Surrogate-model predictions

estimated HSE06 hybrid DFT run on diamond cubic Si in Fd-3m, interstitial Cr next to interstitial Mn (remark: shallow levels aren't counted) finished: transition level below conduction band (+2/+1) = 0.77 eV
surrogate HSE06 hybrid DFT run on α-quartz silicon dioxide in P3_221, complex of an Al atom occupying a Si lattice site and an interstitial Li atom (remark: shallow levels aren't counted) finished: transition level below conduction band (+1/0) = 7.47 eV
ML-estimated HSE06 hybrid DFT run on rutile titania in P4_2/mnm, Ta interstitial migration, q = +2 finished: migration barrier = 1.95 eV
surrogate HSE06 hybrid DFT run on monoclinic ordered Hf0.5Zr0.5O2 in Pc, complex of a P atom occupying a Zr lattice site and an Y atom occupying a Hf lattice site, modeled as an ordered alloy (remark: shallow levels aren't counted) finished: transition level above valence band (-2/-4) = 5.08 eV